# A fitted model's guesses for materials that may not exist

## Pmn21 Ag3PSe4(010) on C2/m Zn2V2O7(021)
ML-r²SCAN+rVV10 results
remark: this method failed a lab check
work of separation per unit area: 0.40 J m-2

## tetragonal ZrS(001) grown on hexagonal ZnO(11-20)
ML-r²SCAN+rVV10 results
remark: this method failed a lab check
work of separation per unit area: 1.20 J m-2

## cubic HfRu(110) grown on hexagonal ZnO(10-10)
ML-r²SCAN+rVV10 results
remark: this method failed a lab check
work of separation per unit area: 2.74 J m-2

## P-3m1 CaCd2As2(0001) on P-3m1 CaMg2As2(0001)
ML-r²SCAN+rVV10 results
remark: this method failed a lab check
work of separation per unit area: 1.06 J m-2

## P63/mmc WSe2(0001) on P21 Te2O5(001)
ML-r²SCAN+rVV10 results
remark: this method failed a lab check
work of separation per unit area: 0.27 J m-2

## body-centered cubic Nb(100) grown on cubic CdTe(110)
ML-r²SCAN+rVV10 results
remark: this method failed a lab check
work of separation per unit area: 1.96 J m-2

## tetragonal TlInTe₂(110) grown on tetragonal MnAl(001)
ML-r²SCAN+rVV10 results
remark: this method failed a lab check
work of separation per unit area: 1.22 J m-2

## face-centered cubic Pd(111) grown on orthorhombic GeS(001), coincidence cell 2
ML-r²SCAN+rVV10 results
remark: this method failed a lab check
work of separation per unit area: 1.98 J m-2

## orthorhombic Ag₂O₃(010) grown on cubic KHgF₃(100)
ML-r²SCAN+rVV10 results
remark: this method failed a lab check
work of separation per unit area: 1.44 J m-2

## orthorhombic PbBi₂S₄(001) grown on 6H SiC(0001)B
ML-r²SCAN+rVV10 results
remark: this method failed a lab check
work of separation per unit area: 1.91 J m-2

## P63/mmc V2AlC(10-10) on R-3c Ga2O3(10-11), fit 3
ML-r²SCAN+rVV10 results
remark: this method failed a lab check
work of separation per unit area: 1.87 J m-2

## orthorhombic LaLuO₃(100) grown on rhombohedral LaAlO₃(10-14)
ML-r²SCAN+rVV10 results
remark: this method failed a lab check
work of separation per unit area: 3.18 J m-2

## cubic AgBr(110) grown on rhombohedral perovskite CsGeI₃(11-20)
ML-r²SCAN+rVV10 results
remark: this method failed a lab check
work of separation per unit area: 0.34 J m-2

## CrSi2-type TaGe₂(10-10) grown on tetragonal Pr₂O₂Te(102)
ML-r²SCAN+rVV10 results
remark: this method failed a lab check
work of separation per unit area: 1.40 J m-2

## monoclinic YTaO₄(001) grown on orthorhombic Hf₃AlN(021)
ML-r²SCAN+rVV10 results
remark: this method failed a lab check
work of separation per unit area: 2.41 J m-2

## Fm-3m CaS(100) on P42/mnm SnO2(110)
ML-r²SCAN+rVV10 results
remark: this method failed a lab check
work of separation per unit area: 0.74 J m-2

## cubic Fe(100) grown on tetragonal CaO₂(001)
ML-r²SCAN+rVV10 results
remark: this method failed a lab check
work of separation per unit area: 5.43 J m-2

## orthorhombic TiGe₂(010) grown on cubic SrMg(110)
ML-r²SCAN+rVV10 results
remark: this method failed a lab check
work of separation per unit area: 1.83 J m-2

## Fd-3m ZnAl2S4(110) on P63mc ZnO(0001)B, fit 2
ML-r²SCAN+rVV10 results
remark: this method failed a lab check
work of separation per unit area: 1.37 J m-2

## tetragonal FePt(001) grown on TiSi₂(010) (Fddd)
ML-r²SCAN+rVV10 results
remark: this method failed a lab check
work of separation per unit area: 4.21 J m-2

## I4/mcm CuAl2(101) on P-421m ZnS3(101)
ML-r²SCAN+rVV10 results
remark: this method failed a lab check
work of separation per unit area: 1.34 J m-2

## trigonal Ti₆O(10-11) grown on orthorhombic NiSi(011)
ML-r²SCAN+rVV10 results
remark: this method failed a lab check
work of separation per unit area: 4.32 J m-2

## rhombohedral Sb(0001) grown on hexagonal NdGa₂(10-12)
ML-r²SCAN+rVV10 results
remark: this method failed a lab check
work of separation per unit area: 1.43 J m-2

## Fm-3m PbS(100) on Fd-3m MgCu2(110)
ML-r²SCAN+rVV10 results
remark: this method failed a lab check
work of separation per unit area: 1.39 J m-2

## orthorhombic Ag₂SeO₄(001) grown on rhombohedral Bi₂Se₃(0001)
ML-r²SCAN+rVV10 results
remark: this method failed a lab check
work of separation per unit area: 0.39 J m-2

## hexagonal TaB₂(0001) grown on rhombohedral Bi₂Te₂Se(0001)
ML-r²SCAN+rVV10 results
remark: this method failed a lab check
work of separation per unit area: 1.97 J m-2

## I41/amd Mo2N(001) on P63/mmc MoS2(0001)
ML-r²SCAN+rVV10 results
remark: this method failed a lab check
work of separation per unit area: 1.36 J m-2

## hexagonal Zr(0001) grown on orthorhombic Ag₂BaSnSe₄(001)
ML-r²SCAN+rVV10 results
remark: this method failed a lab check
work of separation per unit area: 2.45 J m-2

## hexagonal ZnO(11-20) grown on 6H SiC(0001)B
ML-r²SCAN+rVV10 results
remark: this method failed a lab check
work of separation per unit area: 3.43 J m-2

## trigonal La₂O₂S(01-11) grown on cubic PbS(100)
ML-r²SCAN+rVV10 results
remark: this method failed a lab check
work of separation per unit area: 0.68 J m-2

## P42/nmc HfO2(101) on P63/mmc WSe2(0001)
ML-r²SCAN+rVV10 results
remark: this method failed a lab check
work of separation per unit area: 0.41 J m-2

## rock-salt NbN(100) grown on tetragonal BaAl₂Te₄(100)
ML-r²SCAN+rVV10 results
remark: this method failed a lab check
work of separation per unit area: 0.50 J m-2